1. YLaO3 (Imma): ML-HSE06 predicted energy gap 5.53 eV
2. zircon-structured ZrSiO4 (100)–Al (111) interface: ML-r2SCAN+rVV10 (remark: this method failed a lab check) separation work 0.81 J/m²
3. ZnRhTeO6 (C2/c): ML-r²SCAN E_f -1.10 eV atom⁻¹
4. monolayer InSe on VTe2: ML-r2SCAN+rVV10 with HSE06 band edges (remark: this method failed a lab check) Ec − EF at the interface 0.78 eV
5. Sn3As4 (Pnma), temperature: 300: ML-r²SCAN κL (avg., isotopically pure, 300 K, r2SCAN-BTE) 6.3 W/mK
6. NiSb/GaP (110) interface: ML-r2SCAN with HSE06 band edges (remark: this method failed a lab check) Ec − EF at the interface 1.31 eV
7. amorphous As32Sb12Se34Ca22: ML-r2SCAN with HSE06's shift (remark: a learned potential made the glass; this method failed a lab check) predicted Tauc optical gap 1.48 eV
8. Al4Si3O12 (P42/mmc): ML-HSE06 εs 7.2
9. Os3Ru3Ti6AsP5 (P31m): ML-r²SCAN Drude plasma energy ħΩ_p 1.67 eV
10. amorphous 32.5Al2O3-33.3SnO2-17.5In2O3-16.7Ga2O3 (mol%): ML-r2SCAN+rVV10 (remark: a learned potential made the glass) material density 5.24 g/cc
11. Ti8O (Fmmm), (0 1 0) face: ML-r²SCAN surface energy γ 2.06 J/m²
12. amorphous Si85Y8Ta7 oxide: ML-HSE06 (remark: a learned potential made the glass) predicted band gap (tail states included) 5.70 eV
13. Pt5Ru3Tc2Ga10 (P21/m): ML-r²SCAN predicted energy gap 0.00 eV
14. amorphous Ca0.56Si0.44O0.994N0.297: ML-r2SCAN with HSE06's shift (remark: a learned potential made the glass; this method failed a lab check) predicted Tauc optical gap 4.88 eV
15. RaBaSbF (P3): ML-r2SCAN+rVV10 hole eff. mass 1.62 m_e
16. Co3Zr gate on a-HfO2, with 7 interfacial O atoms per nm²: ML-r²SCAN (remark: a learned potential made the glass) unrelaxed work of adhesion 3.45 J/m²